Predictions of a model fitted to DFT for known or invented materials (not first-principles results).

Crystal, Space group, System, Method, Remark, Result
Ba4P2H3Cl3O9, P-1, Cl vacancy, ML-r2SCAN with HSE06 band edges, further charges may be stable, (+/0) thermodynamic transition level above the valence band edge 4.9 eV
"In0.1875Al0.1875Ga0.625As–Al0.25Ga0.75P0.0625Sb0.9375 heterointerface, strained to AlP0.625Sb0.375 (001)", -, -, ML-HSE06 + SOC, this method failed a lab check, ΔEv (In0.1875Al0.1875Ga0.625As relative to Al0.25Ga0.75P0.0625Sb0.9375) -0.9 eV
BaMnP2O8, P-3, -, ML-r2SCAN+U and HSE06, -, electronic dielectric constant 3.6
W2ScLiO8, C2/c, "neutral missing oxygen atom, μ_O at the O-rich limit", ML-DFT-r2SCAN, -, ΔEf 5.3 eV
ordered SrW0.5Mo0.5O3, P21/c, -, ML-r2SCAN+U, -, electron effective mass 1.1 m_0
PbZrO3 (001)/orthorhombic BaTiO3 (100) heterointerface, -, -, ML-r2SCAN+rVV10 with HSE06 band edges, -, ΔEv (PbZrO3 relative to BaTiO3) 0.7 eV
W, Im-3m, dilute Ge solute, ML-DFT-r2SCAN, -, dissolution energy from the elemental solute 1.2 eV
CaCHF2, P-1, (0001) surface, ML-r2SCAN+rVV10, -, surface energy per unit area 0.3 J m-2
non-crystalline Ti0.4Nb0.37Hf0.21W0.02Ox, -, -, ML-r2SCAN+rVV10, a learned potential made the glass, formation energy per atom -3.2 eV atom⁻¹
amorphous In5Te66S29, -, -, ML-DFT-r2SCAN, a learned potential made the glass, DC dielectric constant 31
"ZnSe–Ga0.625Al0.375Sb heterointerface, strained to GaSb (001)", -, -, ML-HSE06 + SOC, this method failed a lab check, ΔEv (ZnSe relative to Al0.375Ga0.625Sb) -1.1 eV
Ga2RhSc3, P4/mmm, "pair of Ga_Sc and Sc_Ga antisite defects, charge: 0", ML-DFT-r2SCAN, -, formation energy of a close antisite pair 1.5 eV
Si covered by Nb0.7Si0.3O1.71N0.43, -, -, ML-r2SCAN with hybrid band edges, a learned potential made the glass; this method failed a lab check, "conduction band offset (CBO, barrier for electrons) 0.2 eV"
La3InAg2Pd9, Immm, (013) surface, ML-r2SCAN+rVV10, -, surface energy per unit area 1.4 J m-2
AgRe4Rb2KO16, Fmmm, -, ML-DFT-r2SCAN, -, electronic dielectric constant 3.0
Si3Te2O12, R-3, -, ML-DFT-r2SCAN, -, B0 76 GPa
Bi2Ca2O2Te3, C2/m, "pair of Bi_Ca and Ca_Bi antisite defects, charge: 0", ML-r2SCAN+rVV10, -, formation energy of a close antisite pair 0.4 eV
"ZnSe–ZnS0.625Se0.25Te0.125 heterointerface, strained to GaAs (001)", -, -, ML-HSE06 + SOC, this method failed a lab check, ΔEc (ZnS0.625Se0.25Te0.125 relative to ZnSe) 0.1 eV
Ge2Cu2Au, Cmmm, -, ML-DFT-r2SCAN, -, formation energy 0.1 eV atom⁻¹
Ta2WSi2N6, Cmcm, (023) surface, ML-RPBE, -, DFT (RPBE) adsorption energy for C* 2.3 eV
TcAlY7Si7O28, P1, 300 K, ML-DFT-r2SCAN, -, lattice contribution to thermal conductivity in the isotopically pure limit 4 W/(m K)
Y8SiTe2Se2O9, I4/m, -, ML-evGW0, -, predicted band gap 2.5 eV
non-crystalline niobium silicon oxynitride (Nb0.65Si0.35O1.961N0.242), -, -, ML-r2SCAN+rVV10, a learned potential made the glass, tensile modulus 75 GPa
PdNb3, Pm-3n, -, ML-DFT-r2SCAN, -, electrical resistivity at 300 K 130 μΩ·cm
monolayer MoSi2N4 on Mo(111), -, -, ML-r2SCAN+rVV10 with HSE06 band edges, this method failed a lab check, ΦBn -0.1 eV
(100) ordered Mg0.25Zn0.75S surface, P-43m, -, an ML model of the study of adsorption in HSE06+D4 (starting from r2SCAN's structures), -, ΔE_ads(CO) at the HSE06-D4 level -0.3 eV
Ta, P63/mmc, dilute limit of In doping, ML-DFT-r2SCAN, -, dissolution energy from the elemental solute 0.0 eV
ZrTi4C5, R-3m, -, "ML-r2SCAN, quasi-harmonic to first order", -, average linear CTE at room temperature (r2SCAN) 6 ppm/K
Pd6Si, C2/c, (13-3) surface, ML-DFT-PBEsol, -, E_vac − EF 5.1 eV
C16H12ClNO3, I-4, -, ML-r2SCAN+rVV10, -, electron effective mass 8 m_0
stack of two HgO monolayers, -, -, ML-r2SCAN+rVV10, this method failed a lab check, reversible work of separation per unit interface area 0.45 J m-2
AlV3Hf2, F-43m, -, ML-DFT-r2SCAN, -, B0 114 GPa